Approximate values from a learned model for known or invented materials

According to ML-r2SCAN with HSE06 band edges, a substitutional Co impurity at the Mo site (Co<sub>Mo</sub>) in Y<sub>2</sub>Mo<sub>4</sub>O<sub>15</sub> in P2<sub>1</sub>/c, monoclinic (remark: further charges may be stable) has a transition level above valence band (+1/0) of 1.6 eV.
According to ML-DD-RSH-CAM, a substitutional F impurity at the O site (F<sub>O</sub>) in Cs<sub>3</sub>ClO<sub>5</sub> in Cmcm, orthorhombic (remark: further charges may be stable) has a transition level above valence band (+1/0) of 3.3 eV.
According to ML-DFT-HSE06, a substitutional Sb impurity at the Ge site (Sb<sub>Ge</sub>) in SrCa<sub>3</sub>Ge<sub>2</sub> in Pmc2<sub>1</sub>, orthorhombic (remark: further charges may be stable) has a transition level above valence band (+1/0) of 0.8 eV.
At the ML-DFT-HSE06 level, Zr on Sb's site in LaNiSb in F-43m (remark: further charges may be stable) shows a transition level above valence band (+1/0) of 0.2 eV.
At the ML-DD-RSH-CAM level, a native O interstitial (O<sub>i</sub>) in Al<sub>2</sub>AsPO<sub>8</sub> in C2/m, monoclinic (remark: further charges may be stable) shows a transition level above valence band (+1/0) of 2.5 eV.
According to ML-DFT-HSE06, a substitutional Mg impurity at the Li site (Mg<sub>Li</sub>) in CaLi<sub>2</sub>S<sub>2</sub> in P-3m1, trigonal (remark: further charges may be stable) has a transition level above valence band (+1/0) of 4.0 eV.
According to ML-r2SCAN with HSE06 band edges, a native F interstitial (F<sub>i</sub>) in Rb<sub>2</sub>ZrF<sub>6</sub> (rubidium hexafluorozirconate) in P-3m1, trigonal (remark: further charges may be stable) has a transition level above valence band (+1/0) of 1.2 eV.
According to ML-r2SCAN+rVV10 with HSE06 band edges, a substitutional Br impurity at the S site (Br<sub>S</sub>) in WMoS<sub>4</sub> in P-6m2, hexagonal (remark: further charges may be stable) has a transition level above valence band (+1/0) of 0.9 eV.
At the ML-DFT-HSE06 level, Y on the Ca site (Y<sub>Ca</sub>) in CaY<sub>2</sub>ZrS<sub>6</sub> in C2/m, monoclinic (remark: further charges may be stable) shows a transition level above valence band (+1/0) of 2.4 eV.
At the ML-r2SCAN+rVV10 with HSE06 band edges level, a N vacancy (V<sub>N</sub>) in Sn(N<sub>3</sub>)<sub>2</sub> in P2<sub>1</sub>/c, monoclinic (remark: further charges may be stable) shows a transition level above valence band (+1/0) of 2.3 eV.
According to ML-DD-RSH-CAM, Sb vacancy in Ca4Sb2O in I4/mmm (remark: further charges may be stable) has a transition level above valence band (+1/0) of 1.8 eV.
According to ML-DFT-HSE06, a substitutional C impurity at the N site (C<sub>N</sub>) in Mg<sub>3</sub>MoN<sub>4</sub> in Pmn2<sub>1</sub>, orthorhombic (remark: further charges may be stable) has a transition level above valence band (+1/0) of 0.9 eV.
According to ML-DFT-HSE06, As on S's site in SnGeS3 in C2/m (remark: further charges may be stable) has a transition level above valence band (+1/0) of 0.4 eV.
According to ML-r2SCAN with HSE06 band edges, a substitutional C impurity at the O site (C<sub>O</sub>) in ferroelectric orthorhombic hafnium(IV) oxide (remark: further charges may be stable) has a transition level above valence band (+1/0) of 2.8 eV.
At the ML-r2SCAN with HSE06 band edges level, an O vacancy (V<sub>O</sub>) in Ba<sub>4</sub>P<sub>6</sub>O<sub>19</sub> in P-1, triclinic (remark: further charges may be stable) shows a transition level above valence band (+1/0) of 2.5 eV.
According to ML-DD-RSH-CAM, a substitutional Li impurity at the Mg site (Li<sub>Mg</sub>) in MgCdO<sub>2</sub> in Cm, monoclinic (remark: further charges may be stable) has a transition level above valence band (+1/0) of 1.4 eV.
According to ML-DD-RSH-CAM, a substitutional La impurity at the Hg site (La<sub>Hg</sub>) in HgCdTe<sub>2</sub> in P-4m2, tetragonal (remark: further charges may be stable) has a transition level above valence band (+1/0) of 0.9 eV.
According to ML-DFT-HSE06, H in an interstitial position (H<sub>i</sub>) in KSn<sub>3</sub>As<sub>3</sub> in Pnma, orthorhombic (remark: further charges may be stable) has a transition level above valence band (+1/0) of 0.8 eV.
According to ML-DFT-HSE06, F on Te's site in K2GeTe3 in C2/m (remark: further charges may be stable) has a transition level above valence band (+1/0) of 0.8 eV.
According to ML-r2SCAN+rVV10 with HSE06 band edges, a substitutional Cr impurity at the Mg site (Cr<sub>Mg</sub>) in LaMg<sub>3</sub>Bi<sub>3</sub> in R-3, rhombohedral (remark: further charges may be stable) has a transition level above valence band (+1/0) of 0.0 eV.
According to ML-r2SCAN with HSE06 band edges, a substitutional O impurity at the F site (O<sub>F</sub>) in MgF<sub>2</sub> (magnesium difluoride) in Pbcn, orthorhombic (remark: further charges may be stable) has a transition level above valence band (+1/0) of 1.7 eV.
At the ML-DFT-HSE06 level, Ge on the Cd site (Ge<sub>Cd</sub>) in CdGeAs<sub>2</sub> (cadmium germanium diarsenide) in I-42d, tetragonal (remark: further charges may be stable) shows a transition level above valence band (+1/0) of 0.5 eV.
At the ML-DFT-HSE06 level, Si on Al's site in InAlSb2 in I-42d (remark: further charges may be stable) shows a transition level above valence band (+1/0) of 1.3 eV.
At the ML-DFT-HSE06 level, a substitutional Y impurity at the Zr site (Y<sub>Zr</sub>) in Ag<sub>2</sub>Zr(SeO<sub>3</sub>)<sub>2</sub>F<sub>2</sub> in Cmce, orthorhombic (remark: further charges may be stable) shows a transition level above valence band (+1/0) of 0.2 eV.